- NH4HTiO3 (Pccn): ML-r2SCAN+rVV10 mean electron effective mass 3.7 m_e
- C5H8BrIN2OS (P-1): ML-r2SCAN+rVV10 mean electron effective mass 5.2 m_e
- In2SiF6 (C2/m): ML-r2SCAN mean electron effective mass 0.66 m_e
- PbGaNbO5 (lead gallium niobium oxide) (C2/c): ML-r2SCAN mean electron effective mass 1.39 m_e
- intermetallic Ti2Ni2InBi (I-42d): ML-r2SCAN mean electron effective mass 1.02 m_e
- RbNaMg2As2 (rubidium sodium magnesium arsenide) (P4mm): ML-r2SCAN+rVV10 mean electron effective mass 0.171 m_e
- CsCuSiS3 (P21): ML-r2SCAN+rVV10 mean electron effective mass 0.88 m_e
- CuLuO3 (copper lutetium oxide) (R-3): ML-r2SCAN+U mean electron effective mass 4.4 m_e
- SrYAuTe2Se (Cmcm): ML-r2SCAN+rVV10 mean electron effective mass 0.58 m_e
- MnInSb2O8 (Cmmm): ML-r2SCAN+U mean electron effective mass 1.27 m_e
- Cs4ScCdRhCl12 (P-31c): ML-r2SCAN+rVV10 mean electron effective mass 4.7 m_e
- BaHgS2 (barium mercury sulfide) (R-3m): ML-r2SCAN+rVV10 mean electron effective mass 0.55 m_e